# Approximate values from a learned model for materials that may not exist

chalcopyrite-ordered InGaAs2(112) surface, from the bulk band edges by ML-DFT-HSE06 → VBM depth below vacuum 5.2 eV
CaHfO3(110) surface (space group Pnma) by ML-DFT-PBEsol → surface energy 1.4 J/m^2
Cs8K8Pb15TcI48 (space group P1) by ML-r2SCAN+rVV10 → predicted band gap E_g 1.5 eV
YCuTeS (space group P2_1/c), S-site C (CS) by ML-DD-RSH-CAM (remark: further charges may be stable) → (0/−1) acceptor level above the valence band 0.2 eV
CaZnSiPd4Au(201) surface (space group Pnma) by ML-DFT-r2SCAN → surface energy 1.2 J/m^2
In0.5Ga0.5P–In0.625Ga0.375As0.625P0.375 heterointerface on GaAs0.8125Sb0.1875(001) by ML-HSE06+SOC (remark: this method failed a lab check) → E_v(first layer) - E_v(second layer) -0.4 eV
Sr0.5Pb0.5Ti0.25Ge0.75O3–LaAl0.25Sc0.75O3 heterointerface on CaHfO3(001) by an ML model of a dielectric-dependent hybrid+SOC (remark: this method failed a lab check) → E_c(second layer) - E_c(first layer) 2.6 eV
GeTe2 (space group C2/c) by ML-r2SCAN+rVV10 → effective mass of electrons 0.3 m_e
amorphous Ga8Ge11S76Te5 by ML-r2SCAN+rVV10 (remark: a learned potential made the glass) → energy of formation -0.2 eV atom⁻¹
K2TaNbAl2B2O12 (space group R3m) by ML-DD-r2SCANH with spin-orbit coupling → predicted band gap E_g 6.4 eV
CaSc2HfSb4 (space group P2/m) by ML-r2SCAN+rVV10 → shear modulus 39 GPa
a-HfO2 with an AuCu metal gate by ML-DFT-r2SCAN (remark: a learned potential made the glass; this method failed a lab check) → WF_eff 4.4 eV
ML WSi2N4 contacted by Pd(111) by ML-r2SCAN+rVV10 → W_ad (unrelaxed) 0.6 J/m^2
Ruddlesden-Popper K3Mn2F7 by ML-r2SCAN+U → effective hole mass 20 m_e
W2Te (space group Pbcn) by ML-DFT-r2SCAN → mean linear CTE at 300 K 10 ppm/K
BiMgVO5 (space group P2_1/c), vanadium-site Si (Si_V) by ML-DFT-HSE06 (remark: further charges may be stable) → (0/−1) acceptor level above the valence band 0.7 eV